Machine-learning estimates, not calculations

When As in place of one C atom next to Sr substituting for Si in 3C-SiC (F-43m) is calculated with estimated HSE06, the binding energy when E_F lies at the valence band's top is 0.21 eV.